# Properties predicted by machine learning for possibly hypothetical materials (not first-principles results)

When LaAu2 [P6/mmm] is calculated with ML-HSE06, the predicted band gap is 0.00 eV. We ran ML-r2SCAN on ordered CaSe0.5S0.5 [P-4m2] (temperature: 300) and found that its κL (avg., isotopically pure, 300 K, r2SCAN-BTE) is 10.8 W m-1 K-1.